# Estimates from a network trained on simulations for materials that may not exist

Calculations on Ti5Te4 on top of 4H-SiC(0001) with ML-r2SCAN with HSE06 band edges (remark: this method failed a lab check) yield an electron barrier of 0.86 eV.
Calculations on AcAgSe3Sr [P21/m, No. 11] with ML-r2SCAN+rVV10 yield an electron effective mass of 0.47 m_e.
Calculations on the Co3Ir4Sb (001) surface [P4/mmm, No. 123] with ML-r²SCAN yield a work function of 4.44 eV.
Calculations on the Pb2Se3Tl2 (111) surface [C2/c, No. 15] with ML-r2SCAN+rVV10 yield an ionization potential of 4.28 eV.
Calculations on amorphous (Ta2O5)0.342(PbO)0.658 with ML-r2SCAN+rVV10 (remark: a learned potential made the glass) yield a Young's modulus of 47.3 GPa.
Calculations on Ni(001) on a CaTiO3(100) substrate with ML-r2SCAN+rVV10 (remark: this method failed a lab check) yield a work of separation of 1.55 J/m².
Calculations on Au4MgRb2S4 [Ibam, No. 72] (T = 300 K) with ML-r²SCAN yield an isotopically pure lattice thermal conductivity of 0.57 W/(m K).
Calculations on ordered Sn0.5Ge0.5As4P4S4 [Pc, No. 7] with ML-r2SCAN+rVV10 yield a formation energy of -0.10 eV/atom.
Calculations on Al4Cd4Mg5Te15 [P21, No. 4] with ML-r²SCAN yield an electronic permittivity by r2SCAN of 6.23.
With ML-r2SCAN+rVV10, we obtain for BeSe3Zn2 [I-4m2, No. 119] an electron effective mass of 0.181 m_e.
Calculations on amorphous Zn10Se77S13 with ML-r2SCAN+rVV10 (remark: a learned potential made the glass) yield a density of 4.04 g/cm³.
With ML-r2SCAN+rVV10, we obtain for amorphous (HfO2)0.608(TiO2)0.199(Al2O3)0.105(SiO2)0.088 (remark: a learned potential made the glass) a Young's modulus of 139 GPa.
With ML-r²SCAN, we obtain for ordered K1.5Na0.5CdH4 [P-3m1, No. 164] a hole mass of 1.78 m_e.
Calculations on BeCl4LiRb [P21/m, No. 11] with ML-r²SCAN yield a shear modulus of 7.8 GPa.
Calculations on the BaGd4O7 (100) surface [Pca21, No. 29] with ML-RPBE yield an adsorption energy of C by RPBE of 4.46 eV.
With ML-r²SCAN, we obtain for Ge3Ti5 [P63/mcm, No. 193] a mean linear thermal expansion at 300 K of 8.6 ppm/K.
Calculations on Nb3In on H-terminated diamond(110) with ML-r²SCAN yield an interface energy of 0.64 J/m².
With ML-r²SCAN, we obtain for a film of largely disordered AuRu on a-ZrO2 (remark: a learned potential made the glass; this method failed a lab check) an effective work function of 4.77 eV.
With ML-r2SCAN+rVV10 with HSE06 band edges, we obtain for TiN(100)/AlInN2(010) [wurtzite (10-10)] (remark: this method failed a lab check) an electron barrier of 0.50 eV.
Calculations on the Ru_Zr + Zr_Ru antisite pair in N4RuZr3 [Cmmm, No. 65] (charge: 0) with ML-r²SCAN yield an energy to exchange two nearby atoms of 2.01 eV.
Calculations on Ca4CuN3 [P-6m2] with ML-r²SCAN yield a formation energy of -0.77 eV/atom.
With ML-r²SCAN, we obtain for Hf6S2Sb3Te [C2/m, No. 12] a formation energy of -0.91 eV/atom.
With ML-HSE06 + SOC, we obtain for GaP/Al0.375Ga0.625As0.6875Sb0.3125 on AlAs0.0625P0.9375(001) (remark: this method failed a lab check) a hole barrier from the first layer into the second of -0.97 eV.
Calculations on molybdenum dissolved at low concentration in Zr [P6/mmm, No. 191] with ML-r²SCAN yield a heat of solution from its element of 1.12 eV.